Formula & Space group & Theory & Plasma energy ħω_p [eV] \\
\hline
Ba$_2$Mg$_6$Ga$_3$ & P$\bar{6}$2m & ML-r2SCAN & 3.10 \\